These notes report only estimates from a machine-learned model of what the named methods would give, not calculations or measurements. Some random noise has been added.

The short answer is that the estimated r2SCAN segregation energy (minimum dopant energy over interface sites minus its energy within the semiconductor) for the Al interstitial at the plane of contact between TiN and Si (110) (remark: an idealized interface) is -3.1 eV.
The estimated r2SCAN value of the segregation energy (negative when the best interface site is more stable than a site inside the semiconductor) for one C atom in place of a host Si atom located at the Si (100)/a-Al₀.₆Nd₀.₄O₁.₅ boundary (remark: an idealized interface; a learned potential made the glass) is -0.79 eV.
Estimated r2SCAN | the Sc interstitial at the junction of Yb₃Si₅ (AlB2 type with ordered vacancies) and SiGe (100) (remark: an idealized interface) | segregation energy | -1.2 eV
Estimated HSE06 | Ga(W)-C(Se) in 2H-WSe2 | binding energy of the complex for neutral pair from neutral constituents (positive if bound) | 0.8 eV
For the Au_{i}–Zr_{i} center in molybdenite (molybdenum(IV) sulfide) (P6_3/mmc), we find the estimated HSE06 association energy (energy cost of separating the pair) for neutral pair from neutral constituents to be about 1.1 eV.
Next is Ta on Mo's site next to Te on S's site in 2H-MoS2 (P63/mmc), where estimated HSE06 puts the binding energy Eb (> 0 is attractive) for neutral defects at 0.1 eV.
Note that the estimated HSE06 E_bind for neutral pair from neutral constituents (positive = bound) for Ge on La's site next to vanadium on Al's site in rhombohedral LaAlO3 (R-3c) is about 1.45 eV.
The entry for the Al_{Ge}–Ta_{i} pair in Ge records the estimated HSE06 association energy (neutral pair from neutral constituents, > 0 is attractive) as 1.4 eV.
Estimated r2SCAN predicts the segregation energy (dopant energy at the best interface site minus that inside the semiconductor) for an interstitial Fe atom at the interface of TaNi₂ on Ge (111) (remark: an idealized interface) to be -2.7 eV.
The predicted work of separation after relaxation for Mo (110) on AlPO₄ (101̄2) (berlinite structure) with 1.1e15 atoms/cm² of Cl where the two meet (remark: this method failed a lab check: a work of adhesion's change between two substrates), using estimated r2SCAN+rVV10, is 0.3 J/m².
System: substitutional vanadium on the Si site next to substitutional Re on the Ge site in zinc blende GeSi (ordered alloy phase); functional: estimated HSE06; binding energy for neutral pair from neutral constituents (isolated defects minus complex): about 2.0 eV.
When the nitrogen-tin pair (NSi–SnSi) in diamond cubic Si (Fd3̄m) is treated with estimated HSE06, the E_bind (neutral pair from neutral constituents, positive = bound) is 0.80 eV.
Entry for the S_Si–Ag_Si complex in diamond cubic Si: estimated HSE06 binding energy (positive if they attract) (between neutral defects) = 2.28 eV.
